To the reader: each result here is what a machine-learned model estimates the named functional would give, not a calculation or measurement. Some random noise has been added.

At the surrogate HSE06 level, the binding energy (neutral pair relative to its separate neutral parts, positive if bound) for Mg at a site normally held by Ca and the Cl interstitial side by side in fluorite CaF2 is about 2.12 eV.
Surrogate HSE06 predicts the pair binding strength (energy by which the neutral pair lies below its separate neutral constituents) for Mo occupying one Ga site next to an extra Ti atom between lattice sites in In0.5Ga0.5As, with In and Ga in alternate (001) planes (the real alloy is mostly random) to be 1.6 eV.
Our surrogate HSE06 estimate of the pair binding energy for S at an interstitial site directly beside the C_i defect in θ-Al2O3 (remark: all defects neutral) is 2.4 eV.
Going by surrogate HSE06, the neutral-pair binding energy (positive when the pair is more stable than its separate neutral parts) for substitutional La on the W site in the first coordination shell of one C atom in place of a host S atom in monolayer WS2 should be 1.11 eV.
When the Sc-on-Mo substitution in the first coordination shell of substitutional W on the Mo site in bulk 2H-MoS2 is treated with surrogate HSE06, the binding energy (cost of moving the two defects far apart, all species neutral) is 0.55 eV.
Surrogate HSE06 predicts the binding energy (separated minus paired, all defects neutral) for the Al interstitial adjacent to the Ru interstitial in polar orthorhombic HfO2 to be about 0.9 eV.
Density functional theory with surrogate HSE06 puts the pair binding energy for the C-on-O substitution and a single Se atom replacing O side by side in BeO (P63mc) (remark: all defects neutral) at 2.5 eV.
The binding energy (cost of moving the two defects far apart, all species neutral) that surrogate HSE06 assigns to an interstitial vanadium atom and interstitial Na on neighbouring sites in monoclinic HfO2 is 1.1 eV.
With exchange and correlation described by surrogate HSE06, the binding energy (energy released when two neutral defects form a neutral pair) for one Ti atom in place of a host Ga atom next to a single Na interstitial in Ga2O3 (C2/m) is 0.5 eV.
Checked the surrogate HSE06 neutral-state binding energy for the Ni_i defect and an interstitial H atom side by side in InP (F-43m) and got about 0.9 eV.
This section concerns substitutional vanadium on the Ga site adjacent to Cu substituting for Ga in zinc-blende GaSb, whose pair binding energy (neutral charge states, negative if unbound) in surrogate HSE06 is 1.05 eV.
The predicted binding energy (neutral pair relative to its separate neutral parts, positive if bound) for the first-neighbour pair formed by the Br-on-O substitution and interstitial Ag in rutile SnO2, using surrogate HSE06, is about 0.34 eV.
Note on the 1NN complex of substitutional Se on the O site with Te substituting for O in fluorite CeO2: binding energy (cost of moving the two defects far apart, all species neutral) with surrogate HSE06 is 0.5 eV.
Entry for substitutional Cr on the Ga site paired with substitutional Ag on the Ga site at nearest-neighbour distance in GaAs (remark: all defects neutral): surrogate HSE06 defect-defect binding energy = 1.0 eV.
